Properties predicted by machine learning for possibly hypothetical materials:

GaAs(110) covered by Fe3Ge / ML-r2SCAN meta-GGA / interface energy per unit area: 2.09 J/m²
ZnO(0001) covered by TiSi / ML-r2SCAN meta-GGA / interface energy per unit area: -1.74 J/m²
SiGe(110) covered by WIr3 / ML-r2SCAN meta-GGA / interface energy per unit area: 0.59 J/m²
Cd2SeTe(110) covered by LaPt5 / ML-r2SCAN meta-GGA / interface energy per unit area: 0.42 J/m²
BAs(110) covered by TiSi / ML-r2SCAN meta-GGA / interface energy per unit area: 1.05 J/m²
3C-SiC(001) covered by Y3Ge5 / ML-r2SCAN meta-GGA / interface energy per unit area: 1.68 J/m²
c-BN(001) covered by Ga / ML-r2SCAN meta-GGA / interface energy per unit area: 4.28 J/m²
ZnS(001) covered by PdCoO2 / ML-r2SCAN meta-GGA / interface energy per unit area: -0.93 J/m²
4H-SiC(0001) covered by Mg / ML-r2SCAN meta-GGA / interface energy per unit area: 1.14 J/m²
AlGaN2(0001) covered by NiB / ML-r2SCAN meta-GGA / interface energy per unit area: 1.33 J/m²
MoSi2 on AlGaAs2(110) / ML-r2SCAN meta-GGA / interface energy per unit area: 1.92 J/m²
ZrNi2Si2 on β-Ga2O3(001) / ML-r2SCAN meta-GGA / interface energy per unit area: 0.25 J/m²
Ca on β-Ga2O3(-201) / ML-r2SCAN meta-GGA / interface energy per unit area: -6.42 J/m²
β-Ga2O3(-201) covered by Ag3Sn / ML-r2SCAN meta-GGA / interface energy per unit area: 1.11 J/m²
AlGaN2(000-1) covered by YH2 / ML-r2SCAN meta-GGA / interface energy per unit area: 0.54 J/m²
3C-SiC(001) covered by Re / ML-r2SCAN meta-GGA / interface energy per unit area: 2.19 J/m²